| crystal | space group | theory | Poisson ratio |
|---|---|---|---|
| MgIn2O2Se2 | P1 | ML-r2SCAN+rVV10 | 0.318 |
| BiGdSe3 | P21/m | ML-r2SCAN+rVV10 | 0.306 |